# Values estimated by a neural network for real and hypothetical materials (not simulated directly)

Calculations on the (100) surface plane of CoMn7Rb2Sn4Zr6 (space group P2/m, monoclinic) with ML-RPBE yield a RPBE-calculated nitrogen adsorption energy ΔE_N* of -0.02 eV.